Output of a DFT surrogate (not calculations):

- Sn (Fd-3m), isolated Cr solute atom: ML-r2SCAN solution energy relative to the elemental solute 1.82 eV